ML estimates (not simulated directly).

At the ML-r2SCAN+rVV10 level, the (331) face of TiVOs2 (space group Fm-3m) shows a surface energy σ of 3.35 J m-2.
According to ML-DFT (r2SCAN), the Cu_Al + Al_Cu antisite pair in CuAlO(PO4) (space group Pnma) (charge: 0) has a close anti-site pair energy of 1.58 eV.
According to ML-DFT (r2SCAN), V_O[0] in Ca3Hf5C5O3 (space group P4/mmm) (under oxygen-rich conditions) has a defect formation energy of 6.69 eV.
At the ML-r2SCAN+rVV10 level, Co2Te4IrPd8W3 (space group P2/c) shows a rigidity modulus of 34.2 GPa.